Estimates, from a fitted model

Columns: ML-estimated enthalpy of formation ΔH_f [eV/atom]; ML-estimated bulk modulus [GPa]; ML-estimated total thermal conductivity [W/(m K)]
Cu3Co | 0.07 145 92
LiF2 | -2.0 33.6 3.31
K2TeSe4 | -0.67 16.8 0.71
Cs2NaRhCl6 | -1.7 22.3 0.70
rhombohedral BaIrCl6 (space group No. 148) | -1.5 22.2 1.01
Nd2Mo5O18 | -2.4 55 1.79
rhombohedral Pt3Sb (space group No. 167) | -0.33 203 4.12
IrF4 (iridium(IV) fluoride) | -1.5 31.6 3.33
GdF2 | -3.8 82 3.36
Cl3Ho3Lu6O17Ta2 | -3.6 126 1.54
ordered Na0.25K1.75WO4 | -2.3 30.9 1.39
Hf3CrPO10 | -3.3 169 2.92
hexagonal Zr5Hg3 (space group No. 193) | -0.31 107 7.9
Mg2Ag2S3 | -1.0 62 0.88
Be2InF7 | -3.2 23.8 3.23
NbPd | -0.32 198 45.7
Hf5Si3 | -0.8 146 18.0
SmCo0.9Mn0.1O2.982 | -2.6 182 3.35
ErClSe | -2.3 31.2 3.17
Cs2Yb3F11 | -3.9 43.0 1.82
HoRh4 | -0.41 184 25.1
SrSnGe3O9 | -2.2 104 2.59
BrNi2 | -0.28 53 16.6
Ti2Hg6O7 | -1.5 61 1.30